# Output of a DFT surrogate for real and hypothetical materials (not simulated directly)

LaScO3/CaSnO3 on GdScO3(001)
functional: an ML model of a dielectric-dependent hybrid + spin-orbit coupling
remark: this method failed a lab check
electron barrier from the first layer into the second: -2.20 eV

BaGa₂Ge₂O₈ in P2₁/c, La_Ba center, at the chemical potential limit most favorable to the defect
functional: ML-r²SCAN with HSE06 band edges
remark: further charges may be stable
formation energy with Fermi level in mid gap: -0.48 eV

HgS in F-43m, Cr on Hg's site, in the growth that favours it most
functional: ML-r²SCAN+rVV10 with HSE06 band edges
remark: further charges may be stable
formation energy with Fermi level in mid gap: 0.77 eV

Ho₂TeP₂S₉ in R3
functional: ML-r²SCAN+rVV10
hole mass: 3.07 m_e

NaScAs₂O₇ in C2
functional: ML-HSE06
electronic permittivity: 2.96

La3Lu2Ga3O12 in Pmna
functional: ML-r2SCAN
remark: without LO-TO splitting
highest zone-center phonon frequency: 709 cm-1

Sb₂Se₃ in Pnma, Se_Sb center
functional: ML-DD-RSH-CAM
remark: further charges may be stable
transition level above valence band (0/-1): 0.61 eV

La₂Rh₆Ge₅ in I4/mmm
functional: ML-r2SCAN
plasma frequency: 3.58 eV

ScAl3 on ZnO(000-1)
functional: ML-r²SCAN with HSE06 band edges
remark: this method failed a lab check
electron barrier: -0.13 eV

Na in Mo at 750 K
functional: ML-r2SCAN
free energy of segregation to grain boundaries: -1.13 eV

Zr₂N₂Se in P6₃/mmc, Al_Zr center
functional: ML-HSE06
remark: further charges may be stable
transition level above valence band (0/-1): 0.01 eV

P6/mmm TaB2(0001) on P63mc AlN(10-10)
functional: ML-r²SCAN+rVV10 with HSE06 band edges
remark: this method failed a lab check
electron barrier: 2.47 eV

AgInBr₄ in P2₁/c, (103̄)-oriented surface, from the bulk band edges
functional: ML-r²SCAN+rVV10
ionization energy: 6.69 eV

TaTe₄(100) [P4/mcc] on Bi₂O₂Te(103) [I4/mmm]
functional: ML-r²SCAN+rVV10 with HSE06 band edges
remark: this method failed a lab check
electron barrier: -0.08 eV

1L SnS supported on Rh(111)
functional: ML-r²SCAN+rVV10 with HSE06 band edges
remark: this method failed a lab check
electron barrier: 0.78 eV

LaLuO₃/NaNbO₃ (substrate: Ba₀.₅Pb₀.₅HfO₃(001))
functional: an ML model of a dielectric-dependent hybrid + spin-orbit coupling
remark: this method failed a lab check
electron barrier from the first layer into the second: -3.77 eV

MnAl₆Si₄O₁₉ in P2₁/m
functional: ML-r²SCAN+U
hole mass: 7.2 m_e

Rb₂Tl₂CdF₆ in Pc
functional: ML-r²SCAN+rVV10
hole mass: 2.36 m_e

KDyB4Mo5O23 in P2/c
functional: ML-r2SCAN
electronic permittivity: 3.29

Eu₆NbO₁₂ in R3̄
functional: ML-r²SCAN+U
bulk modulus: 141 GPa

amorphous Si66Au34 oxide
functional: ML-r²SCAN+rVV10
remark: a learned potential made the glass
formation energy: -2.41 eV/atom

Ti₂C in P3̄m1, (0001)-oriented surface
functional: ML-r2SCAN
work function: 4.62 eV

largely disordered Al₃Y/amorphous HfO₂ gate stack
functional: ML-r2SCAN
remark: a learned potential made the glass
unrelaxed work of separation: 2.48 J/m²

amorphous Al89Fe11 oxide
functional: ML-r²SCAN with HSE06's shift
remark: a learned potential made the glass; this method failed a lab check
estimated Tauc gap: 4.37 eV